YW7Cl14O14F3 in P-1
functional: ML-r2SCAN+rVV10
estimated band gap: 2.26 eV

LiIrCu in C2/m, no. 12, (131) slab
functional: ML-r2SCAN+rVV10
surface energy: 1.71 J/m2

Sc2ErGaO6 in P21/c, no. 14, (21-1) slab
functional: ML-r2SCAN meta-GGA
remark: 4f levels left out
ionization energy: 6.50 eV

LaNiO3 in Pbcm, no. 57
functional: ML-r2SCAN meta-GGA
remark: without LO-TO splitting
highest zone-center phonon frequency: 603 cm-1